SrV2 intermetallic (No. 227), (311) slab by ML-PBEsol => surface energy γ 0.79 J/m2
Sc6Pt5 (Immm), (100) surface by ML-r2SCAN => surface energy γ 1.29 J/m2
niobium sulfide Nb3S (No. 167), (20-25) slab by ML-r2SCAN => surface energy γ 1.81 J/m2
Zr3Tc2Tl intermetallic (No. 164), (11-28) slab by ML-r2SCAN => surface energy γ 1.87 J/m2
calcium thorium zinc nitride CaThZn4N2 (No. 166), (0001) slab by ML-r2SCAN => surface energy γ 0.91 J/m2
(10-12) Li1 Po6 Ta2 surface (No. 162) by ML-r²SCAN+D4 => surface energy γ 0.20 J/m2
(010) O12 P2 Rh5 surface (No. 12) by ML-r2SCAN => surface energy γ 1.32 J/m2
cesium manganese phosphide CsMnP (No. 194), (10-11) slab by ML-r2SCAN => surface energy γ 0.38 J/m2
Cd4Sc5In3S16 (P2), (101) surface by ML-r²SCAN+rVV10 => surface energy γ 0.74 J/m2
protactinium indium nitride PaIn14N8 (No. 137), (102) slab by ML-r2SCAN => surface energy γ 0.55 J/m2
(001) Be1 N4 Si2 Zn1 surface (No. 82) by ML-r2SCAN => surface energy γ 2.97 J/m2
(001) Ni1 P2 Zn2 surface (No. 139) by ML-r2SCAN => surface energy γ 0.52 J/m2